## Sr7Pu4O19 in C2/m, #12, 300 K
ML-DFT (r2SCAN) results
isotope-pure lattice thermal conductivity (LTC): 2.5 W/(m·K)

## S in Ni at 850 K
ML-DFT (r2SCAN) results
grain boundary segregation free energy: -1.2 eV

## Pd2Zn2B in P4/mbm, #127
ML-DFT (r2SCAN) results
estimated band-gap energy: 0.0 eV

## YZnRe2Mo2N9 in C2
ML-DFT (r2SCAN) results
high-frequency dielectric constant: 11

## Hf4CuInC2 in P-6m2, #187
ML-DFT (r2SCAN) results
plasma energy: 3.7 eV

## W2Ti5Ge2 in I4/mmm, #139
ML-DFT (r2SCAN) results
intrinsic resistivity at 300 K: 83 μΩ cm

## amorphous In64Fe36 oxide
ML-DFT (r2SCAN) results
remark: a learned potential made the glass
static dielectric constant: 16

## GaAs0.0625P0.75Sb0.1875–Ge heterointerface grown on Sn(110)
ML-HSE06 with spin–orbit coupling results
remark: this method failed a lab check
barrier height for electrons going from GaAs0.0625P0.75Sb0.1875 to Ge: -0.3 eV

## CuInTe2 in Pmc21, (110) surface, from the bulk band edges
ML-r²SCAN+rVV10 results
ionization potential (IP): 4.7 eV

## a-HfO2/CoSn interface
ML-DFT (r2SCAN) results
remark: a learned potential made the glass; this method failed a lab check
effective gate work function φm,eff: 4.4 eV

## a-Ga0.8Ta0.2O1.7/GaN gate stack
ML-r²SCAN with hybrid band edges results
remark: a learned potential made the glass; this method failed a lab check
electron injection barrier: 1.0 eV

## Cu2ZnMnTe4 in I-42m, neutral Zn vacancy, Zn-rich
ML-r²SCAN+rVV10 results
defect formation enthalpy ΔHf: 2.0 eV

## Ta2Pd3S8 in Pbam, #55
ML-r²SCAN+rVV10 results
average lattice thermal conductivity κL at 300 K without isotope scattering (Boltzmann transport equation, r2SCAN): 16 W/(m·K)

## Bi12YO20 in I222, #23
ML-r²SCAN+U results
remark: without LO-TO splitting
highest optical phonon frequency at Γ: 639 cm-1

## Hf3Cu2Rh3B in P-31m, #162
ML-DFT (r2SCAN) results
estimated band-gap energy: 0.0 eV

## CuCrS2 in P3m1, #156, (10-11) surface plane
ML-DFT (r2SCAN) results
ionization potential (IP): 5.2 eV

## CuSnSbS4 in Imma, #74
ML-DFT (r2SCAN) results
remark: without LO-TO splitting
highest optical phonon frequency at Γ: 321 cm-1

## BaInGa2 in Pnma, #62, (110) surface plane
ML-RPBE results
ΔE_OH* (RPBE): -1.0 eV

## Li2Th7Be7P7N7O30 in P212121, #19, 300 K
ML-DFT (r2SCAN) results
isotope-pure lattice thermal conductivity (LTC): 2.8 W/(m·K)

## ordered BaTe0.5Se0.5 in P4/mmm, #123, (103) surface plane
ML-r²SCAN+rVV10 results
ionization potential (IP): 4.4 eV

## Zn3B7O13F boracite, (11-20) surface plane
ML-DFT (r2SCAN) results
E_surf: 1.2 J m⁻²

## MgGa2SnP4 in I-4, #82
ML-DFT (r2SCAN) results
shear modulus μ: 41 GPa

## RbYCd2Te2Se2 in P3m1, #156, (11-20) surface plane
ML-r²SCAN+rVV10 results
E_surf: 0.5 J m⁻²

## monolayer MoSSe (S side down) on TiSe2
ML-r²SCAN+rVV10 with HSE06 band edges results
remark: this method failed a lab check
Schottky barrier height for electrons: 1.0 eV